Estimates for ideal, clean interfaces

With ML-estimated r2SCAN+rVV10, we obtain for Hf(101̄0) on SrSi₆N₈(100) (remark: this method failed a lab check: work of separation) a separation work of 4.3 J m-2.